Task: estimate the ML-RPBE result for a (011)-oriented Ni3RuSn4 surface in Pm.
Answer: DFT-RPBE adsorption energy E_ads of H -0.4 eV

Task: estimate the ML-RPBE result for a (111)-oriented TbV6O8 surface in Fm-3m.
Answer: DFT-RPBE adsorption energy E_ads of H -0.8 eV

Task: estimate the ML-RPBE result for a (10-10)-oriented MoSb2 surface in P6222.
Answer: DFT-RPBE adsorption energy E_ads of H -0.3 eV

Q: What does ML-r2SCAN meta-GGA give for a (212)-oriented Ta7N8 surface in P-1?
A: The ΔE_H* (r2SCAN) is -0.5 eV.